Neural-network predictions for materials that may not exist:

[ML-r²SCAN] Y₃Sc₃Fe₂Pt₂ [P3m1, #156]: imaginary part of the interband dielectric function at 0.5 eV = 56
[ML-r²SCAN] Cr₂Pd₈Rh₂W [I4/mmm, #139] (remark: probably metallic, and in good metals electrons carry most of the heat): κph,min = 1.0 W/(m K)
[ML-r2SCAN+rVV10] Fm-3m TiN(100) on Pm-3m TaIr3(100): ΔΦ (TiN relative to TaIr₃) = -2.3 eV
[ML-r2SCAN shifted to the HSE06 gap] KSrTaO₄ [R3̄, #148]: real part of the refractive index at 589 nm with the electric field perpendicular to c = 1.8
[ML-r²SCAN] NaBi₃O₄Cl₂ [Amm2, #38]: mh* (DOS) = 3.9 m0
[ML-r2SCAN+rVV10] Hg(NH₂)Br [Pmma, #51]: vibrational free energy F_vib at T = 50 K = 155 meV atom⁻¹
[ML-r²SCAN] KBa₂BiO₅ [Immm, #71]: E_form (SOC) = -2.0 eV/atom
[ML-r2SCAN+rVV10] Ti₄Fe₇Si [P2/m, #10]: spin polarization ratio at the Fermi energy (absolute value) = 13 %
[ML-r²SCAN] Sb₃Al₂Sn₄ [C2/m, #12]: Poisson's ratio ν = 0.28
[ML-r²SCAN] ThBrF₃ [Pnma, #62]: hole effective mass along the c axis = 2.8 m0
[ML-GGA-PBEsol] ordered ZrMnSi₂SbSe₀.₇₅S₀.₂₅ [P4mm, #99]: net spin moment = 0.00 μB/atom
[ML-r²SCAN] La₂Ir₃ZnAl₄ [P4̄m2, #115]: cohesion energy calculated with SO coupling = 5.1 eV/atom
[ML-r²SCAN] Hf₂TaO₂N [Amm2, #38]: E_form (SOC) = -2.4 eV/atom
[ML-r²SCAN] Ca6MnAl8 [Fm-3m]: optical absorption per unit volume of a small spherical particle in water between 700 and 1350 nm = 6.0 μm²/μm³
[ML-HSE06+SOC] interface of GaAsSb (Sb fraction 0.3125) with aluminum antimonide on a (001) InAs substrate: predicted band gap Eg of GaAs₀.₆₈₇₅Sb₀.₃₁₂₅ = 0.26 eV
[ML-r2SCAN+rVV10] a-AlZrON (28.1 at.% Al, 14.5 at.% Zr, 30.5 at.% O and 27 at.% N) (remark: a learned potential made the glass): mean cation coordination number = 4.8
[ML-r²SCAN] FeB₈Ru₃Rh₈ [Cmmm, #65]: product of resistivity and electron mean free path along the least favourable axis = 28 ×10⁻¹⁶ Ω m²
[ML-r²SCAN] CaGa₄₇Si₁₆ [I4/mmm, #139]: cohesive energy = 3.2 eV/atom
[ML-r²SCAN] Cu₄Ga [Imma, #74]: R(450 nm) = 54 %
[ML-r²SCAN] Ag₈AuIn₂ [C2/m, #12]: hyperbolic window width = 0.00 eV
[ML-r²SCAN] Cu₂ZnSi [R3̄m, #166]: R(633 nm) = 73 %
[ML-r2SCAN+SOC] C₁₉H₁₈SNO [P1̄, #2]: r2SCAN gap with SOC = 1.8 eV
[ML-r2SCAN+rVV10 with HSE06 band edges] hexagonal zirconium(101̄0)/rutile-type cobalt(II) fluoride (100) (remark: this method failed a lab check): Schottky barrier to the valence band = 2.9 eV
[ML-r²SCAN] Ni₂MgO₃ [Pmmn, #59], at 300 K: lattice component of thermal diffusivity = 8 mm²/s